Estimated by a model fitted to DFT

* fcc Rh(100)/tetragonal BaTe3(001) interface: surrogate r2SCAN+rVV10 (remark: this method failed a lab check: work of separation) ideal work of separation 2.32 J/m²
* tetragonal Hf3Ge2(110)/fcc Pd(111) interface: surrogate r2SCAN+rVV10 ideal work of separation 4.71 J/m²
* hexagonal MoTe2(0001)/post-perovskite CaPtO3(001) interface: surrogate r2SCAN+rVV10 ideal work of separation 0.38 J/m²
* monoclinic TaAs2(20-1)/hexagonal Dy(10-11) interface: surrogate r2SCAN+rVV10 ideal work of separation 3.16 J/m²